| formula | space group | theory | remark | result |
|---|---|---|---|---|
| (100)-oriented Ca2Co3Pd8N9 surface | P4mm, No. 99 | ML-r²SCAN | - | surface energy 1.15 J/m² |
| AgCu2GaS4 | Pmn2_1, No. 31 | ML-r²SCAN | - | shear modulus 18.5 GPa |
| trigonal SrMg2Bi2(0001) contacted by hexagonal YSi2(11-20) | - | ML-r²SCAN+rVV10 with HSE06 band edges | this method failed a lab check | electron barrier 0.78 eV |
| Th2TiAlV2NiC4 | P6_3/mmc, No. 194 | ML-r²SCAN | - | shear modulus 94 GPa |
| ZrGe2/O-terminated diamond(001) interface | - | ML-r²SCAN | - | interface energy -4.40 J/m² |
| amorphous Si69La22Mg9 oxide | - | ML-r²SCAN | a learned potential made the glass | static dielectric constant 8.4 |
| La2Ni3AgSb4 | P-4m2 | ML-r²SCAN | - | predicted band gap 0.00 eV |
| amorphous As33Sr27Y22Sc18 oxide | - | ML-r²SCAN | a learned potential made the glass | formation energy -3.00 eV/atom |
| amorphous Al58Hf42 oxynitride with 5% N | - | ML-r²SCAN+rVV10 | a learned potential made the glass | Young's modulus 158 GPa |
| Sr2PtO4 | Imma, No. 74 | ML-r²SCAN | - | shear modulus 33.4 GPa |
| Dy5Hg2Sn | Pnma | ML-r²SCAN | - | bulk modulus 62 GPa |
| amorphous Si0.49Zn0.3Hf0.21Ox | - | ML-r²SCAN+rVV10 | a learned potential made the glass | Young's modulus 84 GPa |